Estimates, from a fitted model

For each compound: ML-estimated heat of formation [eV/atom]; ML-estimated microhardness [HV]; ML-estimated Debye characteristic temperature [kelvins]
cesium sodium erbium bromide (Cs2NaErBr6) -2.17 59 146
ZnAsS5 (P-1) -0.33 166 245
Hf2HgTeS4 -1.26 216 190
Na4Mg3Br2Cl8 -2.12 63 277
bismuth samarium rhenium oxide (Bi13.12Sm0.88ReO24.5) -1.44 355 234
V3Au4 intermetallic -0.07 288 265
potassium tetrafluoroiodate -2.00 84 180
GeBH7 0.09 144 273
Hg3(OI)2 -0.48 89 109
Ni2Au (P4/nmm) 0.01 227 290
cadmium bromide (CdBr) -0.80 42.1 138
Li4Mg2BeF10 -3.51 302 546
P3Fe2 -0.46 1058 697
cobalt nickel tin sulfide (Co1.25Ni1.75Sn2S2) -0.42 437 312
rubidium indium oxide (RbInO2) -1.82 378 358
zinc tungsten oxide (Zn2WO4) -1.88 777 359
caesium phosphate (Pmn2_1) -2.45 189 190
MnH2Br2O (Pnma) -1.16 100 205
BaTl -0.51 58 132
calcium molybdenum sulfide (Ca3MoS6) -1.60 272 289
CdCu2 intermetallic -0.03 243 257
GeNb3Se6 (P6_322) -0.90 409 271
Rb3BiF6 -2.69 126 192
Sc0.11Ir2In1.89 -0.28 506 258
CuPO2 -1.47 383 344
NaFeSe2O6 -1.34 311 325
potassium lanthanum chloride (K3LaCl6) -2.43 57 195
AsSiO4 -2.22 739 433
KSc(SeO4)2 -1.73 278 309
PPd -0.49 627 295
Rb9Te5Tl -1.09 52 118
rubidium hexafluorostannate -2.97 100 218